Machine-learning estimates, not calculations

Calculations on a nearest-neighbor pair of an O_i interstitial and Al on the Si site in beta-Si3N4 (space group P63/m) with estimated HSE06 (remark: shallow levels aren't counted) yield a -1/-3 ionization level above the VBM of 3.07 eV.
Calculations on the first-neighbour pair formed by a single Mg atom replacing Zn and C substituting for O in wurtzite ZnO with surrogate HSE06 (remark: shallow levels aren't counted) yield a +2/+1 level, VBM-referenced of 0.86 eV.
Calculations on the nearest-neighbour configuration of the Ti_Zr substitutional defect and one N atom in an interstitial position in monoclinic ZrO2 (space group P21/c) with ML-predicted HSE06 (remark: shallow levels aren't counted) yield a +5/+3 level relative to the VBM of 0.33 eV.
Calculations on nitrogen on the carbon site paired with substitutional platinum on the silicon sublattice in 3C-SiC (space group F-43m) with ML-predicted HSE06 (remark: shallow levels aren't counted) yield a +1/0 charge-state transition energy above the VBM of 0.5 eV.
Calculations on a nearest-neighbor pair of a Co atom at an interstitial site and a Ca atom occupying a Hf site in monoclinic HfO2 with ML-predicted HSE06 (remark: shallow levels aren't counted) yield a transition level above valence band (+1/0) of 1.95 eV.
With surrogate HSE06, we obtain for S on P's site next to interstitial Cl in zinc-blende GaP (space group F-43m) (remark: shallow levels aren't counted) a (+2/0) level measured from the valence band maximum of 0.66 eV.
Calculations on tungsten substituting for yttrium beside substitutional copper on the yttrium sublattice in bixbyite Y2O3 with surrogate HSE06 (remark: shallow levels aren't counted) yield a position of the -1/-2 level above the VBM of 4.93 eV.
Calculations on strontium replacing a lanthanum atom paired with interstitial carbon in hexagonal La2O3 (space group P-3m1) with estimated HSE06 (remark: shallow levels aren't counted) yield a +1/-1 thermodynamic level (from VBM) of 3.16 eV.
Calculations on Y on Al's site next to interstitial O in wurtzite AlN (space group P63mc) with surrogate HSE06 (remark: shallow levels aren't counted) yield a thermodynamic 0/-2 level above the valence band of 3.01 eV.
Calculations on a nearest-neighbor pair of a Sr atom occupying a Si site and a S atom occupying an O site in α-quartz SiO2 with ML-HSE06 (remark: shallow levels aren't counted) yield a E(+2/+1) − E_VBM of 1.69 eV.
With ML-estimated HSE06, we obtain for a complex of interstitial Cl and In at a site normally held by Ga at nearest-neighbour separation in beta-Ga2O3 (space group C2/m) (remark: shallow levels aren't counted) a transition level above valence band (0/-1) of 3.5 eV.
Calculations on C on Ga's site next to P on Ga's site in wurtzite GaN (space group P63mc) with ML-predicted HSE06 (remark: shallow levels aren't counted) yield a transition level above valence band (+3/+1) of 2.26 eV.
With ML-predicted HSE06, we obtain for Ti substituting for W paired with Y at a W site in bulk 2H-WS2 (remark: shallow levels aren't counted) a ε(-1/-2) above the valence band maximum of 0.69 eV.
Calculations on a single Si interstitial directly beside Pd on the Si sublattice in silicon with surrogate HSE06 (remark: shallow levels aren't counted) yield a ε(+1/0) − E_V of 0.49 eV.
With estimated HSE06, we obtain for a single N interstitial next to an interstitial Na atom in c-In2O3 (remark: shallow levels aren't counted) a transition level above valence band (+2/+1) of 1.62 eV.
Calculations on Al on B's site next to Cl on N's site in h-BN (space group P63/mmc) with ML-predicted HSE06 (remark: shallow levels aren't counted) yield a 0/-1 level relative to the VBM of 4.58 eV.
Calculations on Ga on Al's site next to Mo on Al's site in rhombohedral LaAlO3 with surrogate HSE06 (remark: shallow levels aren't counted) yield a transition level above valence band (+2/+1) of 2.94 eV.
With ML-predicted HSE06, we obtain for B on Si's site next to Cd on Si's site in SiGe, ordered as zinc blende (the real alloy is random) (remark: shallow levels aren't counted) a thermodynamic charge transition level (-1/-2) from the valence band of 0.46 eV.
Calculations on Ag occupying one Mg site immediately neighbouring the H_i defect in MgO (space group Fm-3m) with ML-HSE06 (remark: shallow levels aren't counted) yield a +1/0 ionization level above the VBM of 1.65 eV.
With surrogate HSE06, we obtain for the nearest-neighbour pair of Ge at a site normally held by Mo and O on the S sublattice in bulk 2H-MoS2 (remark: shallow levels aren't counted) a 0/-1 charge-state transition energy above the VBM of 0.23 eV.
With estimated HSE06, we obtain for the Be_Ga-Na_In pair in In0.5Ga0.5As, with In and Ga in alternate (001) planes (the real alloy is mostly random) (remark: shallow levels aren't counted) a ε(-1/-2) above the valence band maximum of 0.31 eV.
With ML-estimated HSE06, we obtain for gallium at an aluminum site next to tin at an aluminum site in α-Al2O3 (remark: shallow levels aren't counted) a thermodynamic -1/-3 level above the valence band of 7.68 eV.
Calculations on the Ge_O-Fe_i complex in rutile GeO2 (space group P42/mnm) with estimated HSE06 (remark: shallow levels aren't counted) yield a +1/0 charge-state transition energy above the VBM of 2.33 eV.
Calculations on Be on In's site next to W on In's site in InGaZnO4 (space group P2/m) (an ordered alloy) with estimated HSE06 (remark: shallow levels aren't counted) yield a ε(+2/+1) referenced to the valence band edge of 2.45 eV.